Approximate values from a learned model for known or invented materials:

Crystal & Space group & Functional & Remark & Result \\
\hline
Co2IrZn6 & P-3m1 & ML-r²SCAN & - & Drude plasma energy ħΩ_p 4.04 eV \\
GaP0.5Sb0.5/InP on GaAs(001) & - & ML-HSE06+SOC & this method failed a lab check & conduction band offset of the second layer with respect to the first layer -0.49 eV \\